Estimates, from a fitted model

# ML-estimated ionization potential [eV]; ML-estimated high-frequency dielectric constant; ML-estimated bulk modulus [GPa]
FeTlBr3 | 5.93 4.4 20.2
H5GeI3CN2 | 5.56 3.8 10.5
Hf0.6Zr0.4S2 | 6.95 7.2 37.3
Li0.1Ag1.9GeS3 | 6.40 6.4 51
GeH6CBr3N | 6.24 3.2 10.8
SH6NSnI3 | 5.45 4.5 11.6
AlP0.71Sb0.29 | 5.87 8 80
TaCrS0.05O3.95 | 6.92 5.0 182
CGeH6I3N (space group Pm-3m, cubic) | 5.41 4.2 11.6
In0.79Ga0.21As | 5.31 12 61
SnH5CN2Cl3 (space group Pm-3m, cubic) | 6.81 3.1 11.4
Cu2S0.97Se0.03 | 5.48 9 87
Rb3SnWCl9 | 5.30 3.3 16.0
Ag2ZnC4O4N4 | 7.34 2.9 19.5
KBaP | 2.47 6.7 27.4
Sn3Cs2Br4Cl6 | 6.65 3.6 13.1
BeBa2P2 | 3.19 8 43.0
Ta2CsI11Cl2 | 6.29 5.4 10.3
In0.25Ga0.75As (space group F-43m) | 5.34 11 69
ZrS1.6Se0.4 | 6.78 8 38.2
BrF | 8.08 3.7 9.6
SrCs2SeCl8 | 7.15 3.1 15.0
Ga0.67In0.33P | 5.85 9 81
CsSF3 | 6.75 2.1 11.6
PdCsBr4 | 6.42 3.9 10.4
Sn2TeS | 4.87 18 35.4
Ru2H4AsF16 | 8.21 2.2 16.5
TeCl2 (space group Pnma) | 6.64 5.0 15.3
ZrNa8As4 | 3.15 6.8 28.5
CsS2P | 5.24 4.0 12.6
SnH5CI2.2Br0.8N2 | 5.70 3.9 10.2
As3Cs5Sn | 2.16 6.7 15.5